Estimates, from a fitted model

# ML-estimated Debye characteristic temperature [kelvins]; ML-estimated volume per atom [Å³]; ML-estimated polycrystalline bulk modulus [GPa]; ML-estimated coefficient of linear thermal expansion [10⁻⁶ K⁻¹]; ML-estimated formation enthalpy [eV atom⁻¹]
NbP12Ru4 | 576, 14.70, 185, 7.2, -0.59
Ca0.1Sr0.9Pd3P | 226, 17.79, 106, 14.4, -0.84
Ge0.44Sn0.56Sb2Te4 | 172, 31.2, 33.9, 19.5, -0.19
NbCu2Sn | 239, 15.39, 135, 13.4, -0.13
La0.22Ho0.78 | 168, 32.0, 38.3, 10.0, -0.06
KSbTe2 | 163, 35.5, 24.1, 25.5, -0.56
LuTi2Ga2Mo4 | 334, 16.72, 161, 8.3, -0.33
Sm4Rh3O10 | 401, 12.24, 174, 8.5, -2.64